Crystal; Symmetry; Case; Method; Remark; Result
CsRb2Ba6Sb3P2; Cmc21; -; ML-r²SCAN+rVV10; -; valence-band hole effective mass 1.56 m0
AlW₃C₄(404̄1); P6̄m2; -; ML-r2SCAN; -; surface formation energy 3.16 J m⁻²
interface between Tl(0001) and LaAlO₃(112̄0) (rhombohedral perovskite type); -; -; ML-r²SCAN+rVV10; this method failed a lab check; W_sep 0.54 J m⁻²
AgPbSF; P4/nmm; -; ML-r2SCAN; -; me* 0.36 m0
P6₃/mmc Nd(0001) on Fm3̄m ScS(100); -; -; ML-r²SCAN+rVV10; this method failed a lab check; W_sep 1.56 J m⁻²
YbZr₂Zn₆Pd₃; I4/mmm; -; ML-r2SCAN; -; predicted energy gap 0.00 eV
NbY₃Cr₄Zn₄(0001); P3̄m1; -; ML-PBEsol; -; surface formation energy 1.55 J m⁻²
Be2Ti3Te8; Cc; -; ML-r2SCAN; without LO-TO splitting; highest optical phonon frequency at Γ 466 cm-1
Rb3Ag3As2; R-3m; Nd on Ag's site; ML-HSE06; "further charges may be stable; 4f levels left out"; trap level Et − Ev (+1/0) 1.21 eV
Ca₂Dy₂Co₂Ge₅; Pbam; -; ML-r2SCAN; -; electrical resistivity at 300 K 89 uOhm cm
GaP₁₋ₓSbₓ (x = 0.375)/In₀.₃₁₂₅Al₀.₆₈₇₅As₀.₄₃₇₅P₀.₅₆₂₅ heterojunction, strained to GaAs (001); -; -; ML-HSE06 + spin-orbit coupling; this method failed a lab check; ΔEc (second layer relative to the first layer) -0.25 eV
Ca₃Mg₃AlInO₉; C2/c; -; ML-r2SCAN; -; ε(0) 15.7